Surrogate-model predictions

Within ML-estimated HSE06, one Al atom in place of a host Hf atom and Nb substituting for Hf side by side in HfO2 in Pca21 (remark: shallow levels aren't counted) is found to have a -5/-6 thermodynamic level (from VBM) of 6.03 eV. Within ML-predicted HSE06, the first-neighbour pair formed by a vacancy left by a missing Zr atom and one Al atom in place of a host Zr atom in monoclinic ZrO2 (remark: shallow levels aren't counted) is found to have a (-1/-3) level measured from the valence band maximum of 2.06 eV. P occupying one O site immediately neighbouring substitutional Zr on the Sn site in litharge-type SnO was studied in ML-predicted HSE06 (remark: shallow levels aren't counted), where its +1/0 charge-state transition energy above the VBM equals 0.17 eV. As on Ga's site next to Sn on Ga's site in wurtzite GaN was studied in ML-predicted HSE06 (remark: shallow levels aren't counted), where its +3/+1 level relative to the VBM equals 1.97 eV.